Surrogate-model predictions

estimated r2SCAN+rVV10 gives hexagonal Sr (10$\bar{1}$0) on an orthorhombic YSi (001) substrate a work of separation of 1.19 J/m^2.